Rough figures, taken from calculations and perturbed at random.

With approximate HSE06 hybrid DFT, the association energy for neutral defects (energy cost of separating the pair) for the complex formed by N on a lattice site and In on a lattice site in α-germanium is about 1.38 eV.
For reference, the approximate r2SCAN meta-GGA migration barrier in the (0 0 1) plane for Ge migration by the interstitial mechanism in La2O3 (P-3m1, hexagonal, charge 0) (remark: The lowest form's or the saddle's largest moves, in the smaller cell and then in HSE06, add up to over 0.8 Å, so HSE06's value is less sure) is about 0.91 eV.
The entry for the complex formed by an O vacancy defect and a N dopant on an O site in C-type yttria records the approximate PBE0 association energy for N_{O}^+2 + Vac_{O}^+2 -> (N_{O}-Vac_{O})^+4 (energy cost of separating the pair) as -0.3 eV.
Estimated (+5/+4) thermodynamic transition level above the valence band edge for the complex formed by a Nb dopant on a Hf site and a C dopant on an O site in monoclinic hafnia (P2_1/c, no. 14) (remark: C_O–Nb_Hf(+5) may not be converged) (approximate HSE06 hybrid DFT): 2.4 eV.
We report the approximate r2SCAN meta-GGA association energy for Al_{Si}^-1 + Vac_{Si}^-2 -> (Al_{Si}-Vac_{Si})^-3 (energy cost of separating the pair) for Al on Si's site next to a vacancy of Si in 4H-SiC (P63mc) (remark: Al_Si–v_Si can rearrange into a lower defect; v_Si can rearrange into a lower defect) as -1.24 eV.
Using approximate HSE06 hybrid DFT, we find that the metastable (+1/0) thermodynamic transition level below the conduction band edge for Ba on Hf's site next to C on O's site in monoclinic HfO2 (P21/c) is about 1.78 eV.
For the (-4/-6) thermodynamic transition level above the valence band edge of the complex formed by an O interstitial and a Ti dopant on a Hf site in ferroelectric orthorhombic hafnia (remark: Ti_Hf–O_i(-6) may not be converged), approximate HSE06 hybrid DFT yields 5.61 eV.
For the association energy for Fermi level at the conduction band minimum (energy cost of separating the pair) of the complex formed by a N vacancy defect and a Cd dopant on a Ga site in hexagonal gallium nitride, approximate HSE06 hybrid DFT yields about 1.65 eV.
Within the approximate HSE06 hybrid DFT approximation, the association energy for neutral defects (energy cost of separating the pair) for the complex formed by a Ga vacancy defect and a Ca dopant on a Ga site in β-gallium(III) oxide (C2/m, no. 12) (remark: Ca_Ga–v_Ga(0) can rearrange into a lower defect; Ca_Ga–v_Ga can rearrange into a lower defect; v_Ga can rearrange into a lower defect) takes the value about 2.3 eV.
Going by approximate HSE06 hybrid DFT, the 3D migration energy barrier E_m for Cd-vacancy-assisted migration of Cd-site Sc in zincblende cadmium telluride (-1 charge state) should be 1.2 eV.
What does approximate r2SCAN+rVV10 with HSE06 band edges give for the ΔE_v (bottom layer relative to the top layer) of 1L-antimonene/1L-MoS2 (remark: this method failed a lab check: barrier for holes)? -1.2 eV.
